Within ML-r²SCAN, AgBe4AsO7 (space group Pmc21) is found to have a maximum harvesting FOM (e_31,f)²/(ε_0ε_r) of 0.70 GPa.